Machine-learning estimates, not calculations

Formula	Space group	Case	Theory	Binding energy E_b for neutral pair from neutral constituents (isolated defects minus complex) [eV]
monoclinic HfO2	P21/c	interstitial Cu next to interstitial Mn	ML-predicted HSE	1.47